# Machine-learning estimates for materials that may not exist (not simulated directly)

We ran ML-DFT (r2SCAN) on Ba3Y2WO9 (P-3m1) and found that its high-frequency dielectric constant is 4.26. When BaLa2ZnO5 (Pnma) is calculated with ML-DFT (r2SCAN), the high-frequency dielectric constant is 4.46. We ran ML-hybrid DFT (HSE06) on BaZn2V2O8 (P-3) and found that its high-frequency dielectric constant is 3.09. When Lu2Te3 (R-3m) is calculated with ML-DFT (r2SCAN), the high-frequency dielectric constant ε_∞ (r2SCAN) is 8.01. We ran ML-DFT (r2SCAN) on Mg2(N3)N (Pna2_1) and found that its high-frequency dielectric constant ε_∞ (r2SCAN) is 3.84. We ran ML-r2SCAN and r2SCAN+rVV10 on Na2LiLaCl4F2 (P-42m) and found that its high-frequency dielectric constant is 2.64. We ran ML-r2SCAN and r2SCAN+rVV10 on Ba2AgGe2TeSeS3 (P-1) and found that its high-frequency dielectric constant is 6.94. We ran ML-hybrid DFT (HSE06) on K4Rb8BaSr2Br18 (R-3c) and found that its high-frequency dielectric constant is 2.50. When RaCaCu2O4 (Pmc2_1) is calculated with ML-hybrid DFT (HSE06), the high-frequency dielectric constant is 4.75. We ran ML-DFT (r2SCAN) on LiBeN (P4/nmm) and found that its high-frequency dielectric constant is 4.06. We ran ML-hybrid DFT (HSE06) on Ac2MgS2Se2 (P-4m2) and found that its high-frequency dielectric constant is 5.61. We ran ML-DFT (r2SCAN) on K2SrV2O7 (P-1) and found that its high-frequency dielectric constant is 2.95.